Fm-3m Co2MnSi(111) on Pnma BaH2(100)
functional: ML-r2SCAN+rVV10 with HSE06 band edges
remark: this method failed a lab check
Φ<sub>Bn</sub>: 1.27 eV

YSi(001) [Cmcm] with an YMg(110) [Pm-3m] overlayer
functional: ML-r2SCAN+rVV10
remark: this method failed a lab check
work of separation W<sub>sep</sub>: 1.93 J/m^2

AlTeO<sub>4</sub>H (P2<sub>1</sub>/m), at 300 K
functional: ML-r2SCAN
isotope-pure lattice thermal conductivity (LTC): 7.0 W/m-K

Pbcn W2C(101) on Pnma Ca2Si(001)
functional: ML-r2SCAN+rVV10
remark: this method failed a lab check
work of separation W<sub>sep</sub>: 2.71 J/m^2

Mg2Ge7O16 (P-4b2), Cl on O's site, in the growth that favours it most
functional: ML-r2SCAN with HSE06 band edges
remark: further charges may be stable
ΔH<sub>f</sub> (E<sub>F</sub> = E<sub>VBM</sub> + E<sub>g</sub>/2): 0.81 eV

Si/In0.5625Al0.4375P on InP(001)
functional: ML-HSE06 with spin–orbit coupling
remark: this method failed a lab check
VBO (Si relative to In<sub>0.5625</sub>Al<sub>0.4375</sub>P): 0.54 eV

Sc<sub>15</sub>Si<sub>2</sub>Se<sub>6</sub>S<sub>5</sub> (Cmm2), (1 0 0) face
functional: ML-r2SCAN
work function: 3.21 eV

NiSn4BSb3Pt3 (P2), (001) surface
functional: ML-LDA
work function: 4.74 eV

amorphous Ge30Te55Se15
functional: ML-r2SCAN+rVV10
remark: a learned potential made the glass
mass per unit volume: 5.16 g/cm³

junction between Sr<sub>0.5</sub>Pb<sub>0.5</sub>Sn<sub>0.75</sub>Ti<sub>0.25</sub>O<sub>3</sub> and LaScO<sub>3</sub> on a (001) KNbO<sub>3</sub> substrate
functional: an ML model of a dielectric-dependent hybrid with spin–orbit coupling
remark: this method failed a lab check
VBO (Sr<sub>0.5</sub>Pb<sub>0.5</sub>Sn<sub>0.75</sub>Ti<sub>0.25</sub>O<sub>3</sub> relative to LaScO<sub>3</sub>): 0.64 eV

glassy Sn<sub>0.53</sub>B<sub>0.25</sub>Nb<sub>0.22</sub>O<sub>x</sub>N<sub>y</sub> (N/(N+O) = 0.47)
functional: ML-r2SCAN+rVV10
remark: a learned potential made the glass
mass per unit volume: 5.39 g/cm³

glassy Sn<sub>0.56</sub>W<sub>0.37</sub>K<sub>0.07</sub>O<sub>2.265</sub>
functional: ML-r2SCAN+rVV10
remark: a learned potential made the glass
ΔE<sub>f</sub>: -1.94 eV atom⁻¹